Estimates, from a fitted model

# ML-estimated band gap [eV]; ML-estimated formation energy [eV atom⁻¹]; ML-estimated hardness [GPa]
CsRb(PTe4)2 | 1.4, -0.38, 1.0
KCeO2 | 3.0, -3.04, 4.5
Ho3AgSnS7 | 2.2, -1.61, 3.9
NaSBiO | 1.5, -1.15, 1.4
Cd0.15Zn0.85Se | 2.4, -0.84, 1.4
Ce7.2La0.8Sb2S15 | 1.8, -2.01, 2.8
RbYTe3O8 | 3.5, -1.86, 3.3
Sn0.15Ge0.85Se | 1.0, -0.30, 1.2